Estimates, from a fitted model

# ML-estimated transverse sound velocity [km s⁻¹]; ML-estimated highest phonon frequency [cm-1]; ML-estimated bulk modulus [GPa]; ML-estimated characteristic Debye temperature [K]; ML-estimated volume per atom [Å^3]
Rb2FeGe3Se8 is 1.58 316 21.3 170 28.9
V2IrS (P63/mmc, No. 194) is 2.89 405 196 350 13.83
Cr2IrB (P63/mmc, No. 194) is 3.37 522 275 480 10.76
LaSbCo is 2.14 218 75 250 23.3
W0.9Ti0.1C is 4.27 740 382 640 10.50
Li3Cd2Ge2As4P is 2.47 402 54 290 21.1
Zr3AlGe2 is 3.45 350 124 410 18.86
Ba3Bi2 is 1.56 116 28.9 140 43.9
LiCdGaSe3 is 1.89 349 44.2 230 24.7
Eu0.95Ca0.05 is 1.24 114 12.1 120 47.1
CrTaSe5 is 1.93 300 42.3 210 21.5
Zr1.12Ru0.735Ir0.245Sb0.9 is 2.64 256 155 280 19.22
CdInAgSe3 is 1.54 225 47.2 170 27.6
Ba0.42Ni4Sb3.95Sn8.05 is 2.29 204 81 260 22.5
Tm2Cu2Pb (P4/mbm, No. 127) is 1.84 196 79 220 20.7
BaCsVO4 is 2.02 888 41.4 250 19.11